Surrogate-model predictions

* fcc Pt(111) deposited on bcc K(111): estimated r²SCAN+rVV10 W_sep 1.8 J m-2
* Pnnm CrB4(001) on I4/mmm Ca4As2O(101): estimated r²SCAN+rVV10 (remark: this method failed a lab check: work of separation) W_sep 1.8 J m-2
* P-6m2 MoC(11-20) on Pnma Ni2Si(101): estimated r²SCAN+rVV10 W_sep 4 J m-2
* NiAl(110) coating on sinoite-type Si2N2O(110): estimated r²SCAN+rVV10 (remark: this method failed its lab check) W_sep 1.7 J m-2
* tetragonal Ta2Si(101) deposited on cubic Mo3Ge(100): estimated r²SCAN+rVV10 W_sep 4.9 J m-2
* Pbcn Mo2C(101) on Pm-3m AuZn(110): estimated r²SCAN+rVV10 W_sep 3 J m-2
* fcc Co(100) deposited on CsCl-type YbIn(110): estimated r²SCAN+rVV10 W_sep 2.6 J m-2
* cubic TiRu(100) deposited on defect chalcopyrite ZnAl2Se4(100): estimated r²SCAN+rVV10 (remark: this method failed a lab check: work of separation) W_sep 1.7 J m-2